-- ML-estimated band gap energy of InCsO2 is 3.6 electron-volts
Zn2BaS4 sample notes — ML-estimated band gap should be 3.19 eV.
The ML-estimated band gap of Rb2Ta4O11 is 4.23 eV at ambient temperature.
RT ML-estimated thermal conductivity of Be2Hg5Te7: 0.013 W/(cm K)
CoCaGe (No. 129) / ML-estimated bulk modulus / 40 GPa
-- ML-estimated bandgap of Sc2CuO4 is 2.02 eV
Exercise 4. Use the fact that the ML-estimated volume per atom of WSnCu6O8 (No. 186) is 12.80 Å³.
At room temperature the ML-estimated electrical resistivity of Ag3Te is approximately 204 μΩ cm.
The ML-estimated band gap of Pb0.05Cr0.95PSe4 (No. 12) is 1.15 eV (room temperature).
TbSb2 is associated with an ML-estimated bulk modulus K of 69 gigapascals.
The tabulated ML-estimated Debye temperature of Ni2CsS2 is 200 kelvin.
Note that the room-temperature ML-estimated energy gap of TlSc0.4Cr4.6S8 is 0.88 eV.